| Crystal | Space group | Case | Theory | Remark | Result |
|---|---|---|---|---|---|
| crystalline CuTa deposited on a-ZrO2 | - | - | ML-r2SCAN | a learned potential made the glass; this method failed a lab check | effective work function (EWF) 3.76 eV |
| ReBe2 (114) | I4/mmm, tetragonal | - | ML-r2SCAN | - | WF 4.57 eV |
| wurtz-stannite CdAg2GeS4 | - | Br replacing S (Br_S), under the most favorable growth conditions for the defect | ML-r2SCAN with HSE06 band edges | further charges may be stable | defect formation energy E^f for a mid-gap Fermi level 0.83 eV |
| non-crystalline Zr0.64La0.19Ca0.17O1.735 | - | - | ML-r2SCAN with HSE06's shift | a learned potential made the glass; this method failed a lab check | predicted Tauc gap 5.24 eV |